Approximate values from a learned model (not first-principles results)

1. trigonal ordered Sn0.6Ge0.4 (P-3m1, no. 164): ML-DFT-PBEsol predicted band gap 0.00 eV
2. monoclinic K2Pd(IO3)4 (P2_1/c, no. 14): ML-DFT-r2SCAN predicted band gap 2.26 eV
3. hexagonal Zr4ON3 (P-62m, no. 189): ML-DFT-r2SCAN predicted band gap 0.00 eV
4. monoclinic Ti7Ta3C8 (Pm, no. 6): ML-DFT-r2SCAN predicted band gap 0.00 eV
5. trigonal Fr5Sc2Ga3S4O6 (P3m1, no. 156): ML-DFT-r2SCAN predicted band gap 2.53 eV
6. trigonal ordered KHgSb0.5As0.5 (P3m1, no. 156): ML-r2SCAN+rVV10 predicted band gap 0.00 eV
7. Ti5Mn6CuRh5 (P2): ML-DFT-r2SCAN predicted band gap 0.00 eV
8. trigonal HgFeIO6 (P312, no. 149): ML-DFT-r2SCAN predicted band gap 0.78 eV